# Learned estimates of DFT results for materials that may not exist (not first-principles results)

Tl₃Zr electrode on amorphous zirconia, with 4.5 O/nm² at the interface | ML-DFT (r2SCAN) (remark: a learned potential made the glass; this method failed a lab check) | effective work function: 4.00 eV
ZrCr₂/InGaAs₂(110) Schottky junction | ML-r2SCAN with HSE06 band edges (remark: this method failed a lab check) | electron barrier: -0.13 eV